Estimated by a model fitted to DFT

According to ML-r2SCAN+rVV10, Pm-3m TmAu(110) on Pnma TiSi(001) has an ideal work of separation (W_sep) of 2.43 J m⁻².